Machine-learning estimates, not calculations

compound & symmetry & case & theory & remark & result \\
\hline
hexagonal BN & - & barium substitutional on boron neighboring a boron self-interstitial (Ba$_\text{B}$–B$_\text{i}$) & ML-HSE & - & pairing energy (n-type limit, E$_F$ = E$_c$, positive means attraction) 0.32 eV \\
HfZrO4 & Pc & As on Zr's site next to interstitial Fe, an ordered alloy & estimated HSE & - & pairing energy (As$_\text{Zr}^{1-}$ + Fe$_\text{i}^{1+}$ → (As$_\text{Zr}$-Fe$_\text{i}$)$^{0}$, positive means attraction) 0.93 eV \\
tetragonal rutile SnO$_2$ & - & carbon substitutional on tin neighboring a tin monovacancy (CSn–VSn) & ML-HSE & - & pairing energy (C$_\text{Sn}^{2+}$ + V$_\text{Sn}^{0}$ + h⁺ → (C$_\text{Sn}$-V$_\text{Sn}$)$^{3+}$, positive means attraction) 2.19 eV \\
ferroelectric orthorhombic HfO$_2$ & - & calcium substitutional on hafnium neighboring an iron substitutional on hafnium (CaHf–FeHf) & ML-estimated HSE & - & pairing energy (Ca$_\text{Hf}^{2-}$ + Fe$_\text{Hf}^{2-}$ → (Ca$_\text{Hf}$-Fe$_\text{Hf}$)$^{4-}$, positive means attraction) -0.54 eV \\
Cu2O & Pn-3m & W migration by the interstitial mechanism, cuprite, charge 0 & ML-estimated HSE & - & migration barrier 1.11 eV \\
α-quartz SiO$_2$ & - & carbon substitutional on oxygen neighboring an iron substitutional on silicon (CO–FeSi) & ML-estimated HSE & - & pairing energy (neutral defects, positive means attraction) 2.6 eV \\
bixbyite Y$_2$O$_3$ & - & carbon substitutional on yttrium neighboring manganese at an interstitial site (C$_\text{Y}$–Mn$_\text{i}$) & ML-estimated HSE & shallow levels aren't counted & (2-/3-) CTL above the VBM 4.67 eV \\
Si & - & vacancy neighboring nickel at an interstitial site (V$_\text{Si}$–Ni$_\text{i}$) & ML-HSE & shallow levels aren't counted & (0/1-) CTL above the VBM 0.57 eV \\
InGaZnO4 & P2/m & Ge on In's site next to interstitial O, an ordered alloy & estimated HSE & - & pairing energy (Ge$_\text{In}^{1+}$ + O$_\text{i}^{0}$ → (Ge$_\text{In}$-O$_\text{i}$)$^{1+}$, positive means attraction) 0.18 eV \\
rutile GeO2 & P42/mnm & F on O's site next to Sc on Ge's site & ML-predicted HSE & shallow levels aren't counted & (1+/0) CTL above the VBM 0.22 eV \\
bixbyite In2O3 & Ia-3 & As on O's site next to a vacancy of In & ML-estimated HSE & shallow levels aren't counted & (5+/4+) CTL above the VBM 0.45 eV \\
AlN & - & carbon substitutional on aluminum neighboring an indium substitutional on aluminum (CAl–InAl) & ML-HSE & - & pairing energy (C$_\text{Al}^{1-}$ + In$_\text{Al}^{0}$ → (C$_\text{Al}$-In$_\text{Al}$)$^{1-}$, positive means attraction) 0.48 eV \\
beta-Si$_3$N$_4$ & P6$_3$/m, no. 176 & zinc substitutional on silicon neighboring iron at an interstitial site (Zn$_\text{Si}$–Fe$_\text{i}$) & estimated HSE & shallow levels aren't counted & (0/1-) CTL below the CBM 3.75 eV \\
InP & - & diffusion of interstitial molybdenum, charge state +2 & ML-r²SCAN & - & migration barrier 1.19 eV \\
zircon (ZrSiO$_4$) & - & calcium substitutional on zirconium neighboring a fluorine substitutional on oxygen (CaZr–FO) & ML-HSE & shallow levels aren't counted & (1-/3-) CTL below the CBM 0.26 eV \\
rhombohedral LaAlO$_3$ & R-3c, no. 167 & iodine substitutional on oxygen neighboring a tungsten substitutional on lanthanum (IO–WLa) & surrogate HSE & shallow levels aren't counted & (1+/0) CTL above the VBM 4.48 eV \\
wurtzite GaN & P63mc & P on Ga's site next to Y on Ga's site & estimated HSE & shallow levels aren't counted & (2+/0) CTL above the VBM 2.89 eV \\
ceria (CeO$_2$) & Fm-3m, no. 225 & arsenic substitutional on oxygen neighboring lithium at an interstitial site (As$_\text{O}$–Li$_\text{i}$) & surrogate HSE & - & pairing energy (As$_\text{O}^{1-}$ + Li$_\text{i}^{1+}$ → (As$_\text{O}$-Li$_\text{i}$)$^{0}$, positive means attraction) 0.48 eV \\
GaAs & - & phosphorus substitutional on arsenic neighboring a tellurium substitutional on arsenic (PAs–TeAs) & estimated HSE & - & pairing energy (n-type limit, E$_F$ = E$_c$, positive means attraction) 0.01 eV \\
2H-MoS$_2$ & - & calcium substitutional on molybdenum neighboring a tin substitutional on molybdenum (CaMo–SnMo) & ML-HSE & - & pairing energy (Ca$_\text{Mo}^{1-}$ + Sn$_\text{Mo}^{0}$ → (Ca$_\text{Mo}$-Sn$_\text{Mo}$)$^{1-}$, positive means attraction) 0.69 eV \\
4H-SiC & - & indium substitutional on carbon neighboring potassium at an interstitial site (In$_\text{C}$–K$_\text{i}$) & ML-predicted HSE & - & pairing energy (In$_\text{C}^{0}$ + K$_\text{i}^{1+}$ → (In$_\text{C}$-K$_\text{i}$)$^{1+}$, positive means attraction) 0.48 eV \\
ZnSe & - & diffusion of interstitial antimony, charge state +3 & surrogate HSE & - & migration barrier 1.22 eV \\
ZnO & - & arsenic substitutional on oxygen neighboring hydrogen at an interstitial site (As$_\text{O}$–H$_\text{i}$) & estimated HSE & - & pairing energy (p-type limit, E$_F$ = E$_v$, positive means attraction) -0.62 eV \\
cubic BAs & F-43m, no. 216 & silicon substitutional on arsenic neighboring an yttrium substitutional on boron (SiAs–YB) & ML-HSE & - & pairing energy (Si$_\text{As}^{1-}$ + Y$_\text{B}^{0}$ + h⁺ → (Si$_\text{As}$-Y$_\text{B}$)$^{0}$, positive means attraction) 0.35 eV \\
GaSb & - & nitrogen at an interstitial site neighboring nickel at an interstitial site (N$_\text{i}$–Ni$_\text{i}$) & ML-estimated HSE & - & pairing energy (E$_F$ = E$_v$ + E$_g$/2, positive means attraction) 0.42 eV \\
monoclinic ZrO$_2$ & - & iron substitutional on zirconium neighboring a silicon substitutional on zirconium (FeZr–SiZr) & ML-HSE & shallow levels aren't counted & (1+/0) CTL above the VBM 0.95 eV \\
α-Al2O3 & R-3c & Ca on Al's site next to interstitial O & ML-HSE & - & pairing energy (p-type limit, E$_F$ = E$_v$, positive means attraction) 0.63 eV \\
beta-Ga2O3 & C2/m & Mo on Ga's site next to O on Ga's site & estimated HSE & shallow levels aren't counted & (1+/0) CTL below the CBM 1.68 eV \\
rutile (TiO$_2$) & - & iron substitutional on titanium neighboring chlorine at an interstitial site (Fe$_\text{Ti}$–Cl$_\text{i}$) & estimated HSE & shallow levels aren't counted & (3+/2+) CTL above the VBM 0.2 eV \\
ZnTe & - & diffusion of interstitial hydrogen, charge state +1 & ML-predicted HSE & - & migration barrier 0.54 eV \\
cubic diamond (C) & - & substitutional beryllium neighboring substitutional zirconium (BeC–ZrC) & ML-HSE & shallow levels aren't counted & (2+/1+) CTL above the VBM 0.07 eV \\
zinc-blende SiGe & - & vanadium substitutional on silicon neighboring a silicon monovacancy, atomically ordered alloy & ML-estimated HSE & - & pairing energy (vanadium$_\text{Si}^{0}$ + V$_\text{Si}^{1-}$ → (vanadium$_\text{Si}$-V$_\text{Si}$)$^{1-}$, positive means attraction) 0.52 eV \\